Learned estimates of DFT results for possibly hypothetical materials

tetragonal Ag₃Sc₂Y (No. 123) | ML-DFT-r2SCAN | maximum plasma energy ħω_p: 5.0 eV
orthorhombic LaNiZn (No. 57) | ML-DFT-r2SCAN | maximum plasma energy ħω_p: 4.0 eV
SrAlSi (P63/mmc) | ML-DFT-r2SCAN | maximum plasma energy ħω_p: 3.9 eV
triclinic Al₉Mg₁₄Pd₃Sr₁₂Zr₆ (No. 2) | ML-DFT-r2SCAN | maximum plasma energy ħω_p: 2.0 eV
orthorhombic Au₁₀BaSr (No. 47) | ML-DFT-r2SCAN | maximum plasma energy ħω_p: 6.8 eV
orthorhombic Ag₃OSc₄ (No. 65) | ML-r2SCAN+rVV10 | maximum plasma energy ħω_p: 3.4 eV
orthorhombic Al₅NdSn₂UZn₁₁ (No. 71) | ML-DFT-r2SCAN | maximum plasma energy ħω_p: 3.9 eV
V10Co3Sn3Pd12 (Immm) | ML-DFT-r2SCAN | maximum plasma energy ħω_p: 2.7 eV
S2Rh5PtB2 (P4/mbm) | ML-DFT-r2SCAN | maximum plasma energy ħω_p: 4.3 eV
trigonal CuP₂Sr₃ (No. 156) | ML-r2SCAN+rVV10 | maximum plasma energy ħω_p: 2.4 eV
tetragonal Mg₃Sc₂Ti (No. 123) | ML-DFT-r2SCAN | maximum plasma energy ħω_p: 2.8 eV
Sc2NiAg8 (P4/mmm) | ML-DFT-r2SCAN | maximum plasma energy ħω_p: 4.4 eV
AlNi15Ag2Sn3Ge12 (Pmma) | ML-DFT-r2SCAN | maximum plasma energy ħω_p: 5.2 eV
orthorhombic AgCaPd (No. 74) | ML-DFT-r2SCAN | maximum plasma energy ħω_p: 4.9 eV
hexagonal Bi₃STi₅ (No. 193) | ML-DFT-r2SCAN | maximum plasma energy ħω_p: 2.8 eV
trigonal Au₂Sc₃Te (No. 164) | ML-DFT-r2SCAN | maximum plasma energy ħω_p: 3.2 eV